Estimated by a model fitted to DFT

monoclinic HfO2, Be_Hf-Nb_Hf complex by ML-estimated HSE06 -> pairing energy (positive = bound) for n-type limit, E_F = E_c -0.22 eV